Surrogate-model predictions

When diffusing Ca interstitials carrying total charge +2 in crystalline InGaZnO4, with Ga and Zn ordered in rows is calculated with ML-predicted HSE06, the long-range migration barrier is 1.04 eV.